ML-r²SCAN+rVV10 gives CdBeTe2 (space group #115) (at T = 300 K) an isotopically pure lattice thermal conductivity of 8.5 W/(m K).
ML-RPBE predicts that the CoMg(010) surface (space group #63) has a surface energy of 0.71 J/m2.
ML-r2SCAN gives the (11-20) surface of KBiAs2P2O12 (space group P63mc) a surface energy of 0.79 J/m2.
ML-HSE06 predicts that a-Si30.2Sc4.9O59N5.8 (remark: a learned potential made the glass) has a predicted gap with tail states of 4.95 eV.
ML-r2SCAN predicts that Ba2Be2BrF7 (space group #11) has a hole mass of 4.8 m_e.
ML-r²SCAN+rVV10 predicts that RbMg4Sb2As (space group #123) has a mean electron mass of 0.33 m_e.
ML-r2SCAN predicts that Zr2Nd3Si4 (space group #62) has an energy of formation of -0.83 eV/atom.
ML-HSE06 predicts that Cr3NSe3 (space group Pnma) has a predicted band gap of 0.40 eV.
ML-r²SCAN+rVV10 predicts that antimony (0001) on ditungsten carbide (111) (remark: this method failed a lab check) has a work of separation of 1.92 J/m².
ML-r²SCAN+rVV10 predicts that a-Al18.7Hf12.7Y6O62.5 (remark: a learned potential made the glass) has a Young's modulus of 143 GPa.
ML-r²SCAN+rVV10 with HSE06 band edges gives a TiPtSn (110)/hexagonal boron nitride (0001) junction a valence offset (film less substrate) of 2.61 eV.
ML-r2SCAN gives a V_Au^× center in AuIn2Ga (space group #160) (gold-rich environment) a defect formation energy of 0.82 eV.